ML-r²SCAN gives Pb3Co on amorphous ZrO2 (remark: a learned potential made the glass) an unrelaxed work of adhesion of 0.23 J/m².